According to ML-HSE06+SOC, the AlAs0.1875P0.8125/In0.625Al0.375As0.375P0.625 heterojunction, pseudomorphic on GaAs(001) (remark: this method failed a lab check) has a conduction band offset E_c(In0.625Al0.375As0.375P0.625) − E_c(AlAs0.1875P0.8125) of 0.43 eV.
At the ML-HSE06+SOC level, the In0.25Al0.25Ga0.5As/AlAs heterojunction, pseudomorphic on InP(001) (remark: this method failed a lab check) shows a conduction band offset E_c(AlAs) − E_c(In0.25Al0.25Ga0.5As) of 0.25 eV.
According to ML-HSE06+SOC, the Al0.3125Ga0.6875Sb/In0.9375Al0.0625As heterojunction, pseudomorphic on InAs(001) (remark: this method failed a lab check) has a conduction band offset E_c(In0.9375Al0.0625As) − E_c(Al0.3125Ga0.6875Sb) of -1.11 eV.
According to ML-HSE06+SOC, the Hg0.125Zn0.875Se/GaP0.125Sb0.875 heterojunction, pseudomorphic on GaAs(001) (remark: this method failed a lab check) has a conduction band offset E_c(GaP0.125Sb0.875) − E_c(Hg0.125Zn0.875Se) of 0.31 eV.